Learned estimates of DFT results for possibly hypothetical materials (not calculations):

Calculations on Cl$_{2}$F$_{2}$MnRb$_{2}$ [I4/mmm, no. 139] with ML-r²SCAN+U yield an estimated E$_{gap}$ of 4.81 eV.